# Machine-learning estimates for materials that may not exist

Calculations on fluorine-site oxygen (O_F) in CdF₂ (cadmium fluoride) in Pbcn with ML-r2SCAN with HSE06 band edges (remark: further charges may be stable) yield an ε(0/1-) − Ev of 3.3 eV.
With ML-r2SCAN meta-GGA, we obtain for Cs₂BaW₂O₈ (cesium barium tungsten oxide) in R3̄m a me* of 1.4 m_0.
With ML-HSE06 hybrid DFT, we obtain for the (114) surface plane of Ba₃Cu₂O₅ (barium copper oxide) in Immm (from the bulk band edges) a valence band maximum below the vacuum level of 4.4 eV.
With ML-HSE06 + SOC, we obtain for the interface of InP with In₀.₃₁₂₅Al₀.₆₈₇₅As₀.₈₇₅Sb₀.₁₂₅, strained to InP (001) (remark: this method failed a lab check) a VBM of InP relative to In₀.₃₁₂₅Al₀.₆₈₇₅As₀.₈₇₅Sb₀.₁₂₅ of -0.3 eV.
Calculations on Ge₂₉Te₄₅Se₂₆ glass with ML-HSE06 hybrid DFT (remark: a learned potential made the glass) yield a predicted band gap excluding tail states of 1.5 eV.
With ML-r2SCAN+rVV10, we obtain for PbHg3S4 in I-42m (remark: without LO-TO splitting) a top zone-centre optical mode of 285 1/cm.
Calculations on the (103̄) surface plane of Zr₃WN (zirconium tungsten nitride) in P2₁/m with ML-r2SCAN meta-GGA yield an E_vac − EF of 3.8 eV.
Calculations on Si₁₆Te₆₃Se₂₁ glass with ML-r2SCAN+rVV10 (remark: a learned potential made the glass) yield a formation energy per atom (E_form) of 0.0 eV/atom.
With ML-r2SCAN+rVV10, we obtain for the (100) surface plane of SrSn₃O₂F₁₀ in C2/m a γ_surf of 0.4 J/m².
Calculations on ZnHf₆N₄ (zinc hafnium nitride) in Cmcm with ML-DFT (PBEsol) yield a bulk modulus B of 216 GPa.
With an ML model of the study of a defect (r2SCAN, against HSE06's band edges), we obtain for arsenic-site carbon (C_As) in AlAs (aluminum arsenide) in P6₃mc (remark: further charges may be stable) a mid-gap defect formation energy in the most favourable chemical-potential limit of 0.9 eV.
With ML-r2SCAN+rVV10, we obtain for Si₈₉H₁₁ glass (ρ = 2.312 g/cm³) (remark: a learned potential made the glass) a modulus of elasticity of 109 GPa.
With ML-r2SCAN, from the Fermi surface, we obtain for intermetallic MnAuGa in P6₃/mmc an average plasma frequency ωp of 5.1 eV.
Calculations on CdBiAs in I212121 with ML-r2SCAN, quasi-harmonic to first order yield an average linear CTE at 300 K (r2SCAN) of 13 10⁻⁶/K.
Calculations on KAlMo₂O₈ (potassium aluminum molybdenum oxide) in C2/c with ML-r2SCAN+U yield an effective mass (holes) of 7 m_0.
Calculations on KMgHF₂ in P6₃/mmc with ML-r2SCAN meta-GGA yield a static relative permittivity of 6.5.